Formula; Symmetry; Theory; Cohesive energy Ec [eV atom⁻¹]
Na₂Sc₃Ti₂Ga₃H₈; P4/mmm, tetragonal; ML-r²SCAN; 3.30
CdPt₂O₅; Fdd2, orthorhombic; ML-r²SCAN; 4.04